Approximate values from a learned model for materials that may not exist:

compound, theory, density [g/cm3]
Si0.97Sc0.03O1.6N0.26 glass, an ML model of a learned potential, 2.38